a-Si0.66Al0.34O1.38N0.3 / ML-r²SCAN+rVV10 (remark: a learned potential made the glass) / density 2.64 g/cm3
triclinic Ca3Lu3HfN6 (P1), hafnium-on-calcium antisite defect / ML-HSE (remark: further charges may be stable) / ε(+/0) − Ev 1.13 eV
trigonal HgGaAlAs2Se (P3m1), (11-22) surface / ML-r²SCAN / specific surface energy 0.61 J/m²
amorphous SiO2/HfO2 gate stack with 75% Pb–25% Mg oxide dipole layer / ML-r²SCAN (remark: a learned potential made the glass; this method failed a lab check; the HfO2 is largely crystalline) / shift in threshold voltage -0.817 V
Cd2TeSe (I-42d) / ML-r²SCAN and r²SCAN+rVV10 / ε(0) 10.3
cubic double perovskite Sr2InSbO6, strontium-site lithium / ML-r²SCAN with HSE06 band edges (remark: further charges may be stable) / ε(+/0) − Ev 0.41 eV
a-Se73As8Ge8Ga7Te4 / ML-HSE (remark: a learned potential made the glass) / estimated gap without tail states 2.02 eV
a-Al2O3-TiO2 (molar ratio 46:54) / ML-r²SCAN+rVV10 (remark: a learned potential made the glass) / E 148 GPa
amorphous O47H53 at 2.308 g/cm³ / ML-r²SCAN+rVV10 (remark: a learned potential made the glass) / formation energy per atom (E_form) -0.99 eV per atom
monoclinic AgCd3Pd(PO4)3 (C2/c) / ML-r²SCAN+rVV10 / heat of formation -1.86 eV per atom
amorphous Si10Ga10Te80 / an ML model of a learned potential / density 5.18 g/cm3
rhombohedral BaEuU2O8 (R-3m) / ML-HSE / estimated VBM–CBM gap 0.04 eV
trigonal Ta7WSn16 (P3121), (01-12) surface / ML-GGA-PBEsol / specific surface energy 1.30 J/m²
orthorhombic YGeSi (Cmcm), (010) surface / ML-r²SCAN / work function φ 4.72 eV
a-P2O5-Al2O3 (molar ratio 65:35) / ML-r²SCAN with HSE06's shift (remark: a learned potential made the glass; this method failed a lab check) / estimated Eg (Tauc) 7.39 eV
rhombohedral Na24CoTe4As7 (R-3m) / ML-HSEsol / high-frequency dielectric constant 6.09